1. amorphous Al54Ga41Ti5 oxynitride with 32% N: ML-HSE (remark: a learned potential made the glass) estimated E_gap (incl. tail states) 3.53 eV
2. Li₄Ga₆Ag₆Ge₄Te₁₅Se₃ (No. 14), for T = 300 K: ML-r2SCAN+rVV10 lattice contribution to thermal conductivity in the isotopically pure limit 0.56 W/(m·K)
3. I41/a SrZnF4(001) on P63/mmc CuAlO2(10-10): ML-r2SCAN+rVV10 with HSE06 band edges valence-band edge of SrZnF₄ above that of CuAlO₂ -4.57 eV
4. Fe(110) deposited on Sr-terminated SrZrO₃(101): ML-r2SCAN+rVV10 (remark: this method failed a lab check) work of separation 1.33 J/m^2
5. Ir(100)/1L InSe contact: ML-r2SCAN+rVV10 with HSE06 band edges (remark: this method failed a lab check) barrier height Φ_Bn 0.75 eV
6. amorphous Ge19Al26S55: ML-r2SCAN+D3 (remark: a learned potential made the glass) ΔE_f -0.80 eV/atom
7. LaAlO₃(101̄4) [R3̄c] with a Ca(110) [Fm3̄m] overlayer: ML-r2SCAN+rVV10 (remark: this method failed a lab check) work of separation 1.48 J/m^2
8. Sr₃Lu₄O₉ (No. 155): ML-r²SCAN shear modulus G 56 GPa